ML-r2SCAN with HSE06 band edges predicts that nitrogen at the sulfur position in tetragonal palladium monosulfide (P4_2/m) (remark: further charges may be stable) has a transition level below conduction band (0/-1) of 0.20 eV.
ML-r2SCAN gives monoclinic Ba2ScBiAu2O6 (P2_1/m) a r2SCAN gap without the coupling of 1.57 eV.